At the ML-r2SCAN+rVV10 level, a film of cubic strontium fluoride (111) on wurtzite-derived Zn2PN3 (100) (remark: this method failed a lab check) shows a work of separation of 0.69 J/m².
According to ML-r2SCAN, Cu2CaGeS4 (#121) has an energy of formation of -0.85 eV/atom.
At the ML-r2SCAN level, Ni3CoMo (#8) shows a predicted band gap of 0.00 eV.
According to ML-r2SCAN+rVV10 with HSE06 band edges, a cubic silicon (100)/tin selenide (010) (Cmcm) stack has a valence offset (film less substrate) of -0.25 eV.
According to ML-r2SCAN+U, a neutral O-site vacancy (v_{O}) in cavoite (V3CaO7) (O-rich regime) has a defect formation energy of 4.53 eV.
According to ML-r2SCAN, the Sr_Zn + Zn_Sr antisite pair in ZnSrCl4 (#88) (charge: 0) has an energy to exchange two nearby atoms of 1.90 eV.
According to ML-r2SCAN with HSE06's shift, amorphous TaSiON (23.4 at.% Ta, 11.5 at.% Si, 32.6 at.% O and 32.6 at.% N) (remark: a learned potential made the glass; this method failed a lab check) has a predicted Tauc gap of 3.33 eV.
According to ML-r2SCAN, the (201) surface of CuNb2O6 (P21/c) has an ionization energy of 7.03 eV.
According to ML-r2SCAN+rVV10, amorphous hafnium aluminum lanthanum oxide (Al/(Hf+Al+La) = 0.26, La/(Hf+Al+La) = 0.04) (remark: a learned potential made the glass) has a formation energy of -3.62 eV/atom.
At the ML-r2SCAN+rVV10 level, amorphous tantalum aluminum oxide (Al/(Ta+Al) = 0.42) (remark: a learned potential made the glass) shows a Young's modulus of 104 GPa.
According to ML-G0W0 with spin-orbit coupling, VLi3Te4 (#215) has a predicted band gap of 2.19 eV.
At the ML-r2SCAN level, Zn3Nb2Lu4C3 (#15) shows a plasma frequency of 2.20 eV.